Approximate values from a learned model for known or invented materials (not calculations)

With ML-r²SCAN with HSE06 band edges, we obtain for a Nb antisite on the Ba site in Nb2Ba3O8 (C2/m, monoclinic) (remark: further charges may be stable) a (+1/0) thermodynamic transition level above the valence band edge of 4.41 eV. With ML-HSE06 hybrid DFT, we obtain for a C vacancy defect in Be9C3N2 (P2/m, monoclinic) (remark: further charges may be stable) a (+1/0) thermodynamic transition level above the valence band edge of 1.65 eV.